Task: estimate the ML-r2SCAN result for the AlSb (110)–Pt2Si interface.
Answer: γ_int 0.14 J m⁻²

Task: estimate the ML-r2SCAN result for the diamond (110)–Rh2Sn interface.
Answer: γ_int 4.29 J m⁻²